Values estimated by a neural network for known or invented materials

When Hf12MgTiN4O4(0001) surface (#166) is calculated with ML-RPBE, the adsorption energy of CO by RPBE is -2.5 eV.
We ran an ML model of the study of adsorption in HSE06 (starting from r2SCAN's structures) on ZrPt5Zn4(100) surface (#123) and found that its adsorption energy of H by HSE06 is -0.7 eV.
When ScFe6Ge4(01-12) surface (#166) is calculated with an ML model of the study of adsorption in HSE06 (starting from r2SCAN's structures), the adsorption energy of H by HSE06 is -0.8 eV.
When the (001) surface of La4InTe3 (I4/mmm) is calculated with ML-RPBE, the adsorption energy of OH by RPBE is -1.3 eV.
When TiTa3(001) surface (#71) is calculated with ML-RPBE, the adsorption energy of Cl by RPBE is -2.4 eV.
When Au2Al5Tl(201) surface (#55) is calculated with ML-RPBE, the adsorption energy of H by RPBE is -0.1 eV.
When Tm2Cu2Hg(201) surface (#127) is calculated with an ML model of the study of adsorption in HSE06+D4 (starting from r2SCAN's structures), the adsorption energy of H by HSE06+D4 is -0.9 eV.
When Ta3GeC(100) surface (#63) is calculated with ML-RPBE, the adsorption energy of O by RPBE is -2.1 eV.
We ran ML-RPBE on Nd3CoO6(010) surface (#36) and found that its adsorption energy of O by RPBE is 1.9 eV.
When FeIr4Al3(114) surface (#139) is calculated with ML-RPBE, the adsorption energy of COOH by RPBE is -0.9 eV.
We ran ML-RPBE on CoPt4Ba2Bi(310) surface (#136) and found that its adsorption energy of H by RPBE is -0.4 eV.
When Mg2Ni3As(0001) surface (#166) is calculated with ML-r²SCAN, the adsorption energy of H by r2SCAN is -0.8 eV.
We ran ML-RPBE on the (010) surface of Li4InOsO6 (C2) and found that its adsorption energy of H by RPBE is -0.8 eV.
When Mn2FeNi(103) surface (#99) is calculated with an ML model of the study of adsorption in HSE06+D4 (starting from r2SCAN's structures), the adsorption energy of H by HSE06+D4 is -0.9 eV.
We ran ML-RPBE on Ca2P(301) surface (#139) and found that its adsorption energy of C by RPBE is 3.0 eV.
When Ca2YNb2Sn4Pd27(001) surface (#38) is calculated with an ML model of the study of adsorption in HSE06+D4 (starting from r2SCAN's structures), the adsorption energy of CO by HSE06+D4 is -1.7 eV.